{"compound": "tetragonal AgCuZnAsSe4", "space_group": "I-4", "method": "ML-r2SCAN+rVV10", "estimated band gap [eV]": 0.00}
{"compound": "amorphous SiO2/HfO2 with an oxide layer of 50% Ba and 50% Rb", "method": "ML-r²SCAN", "remark": "a learned potential made the glass; this method failed a lab check; the HfO2 is largely crystalline", "shift in threshold voltage [V]": -1.798}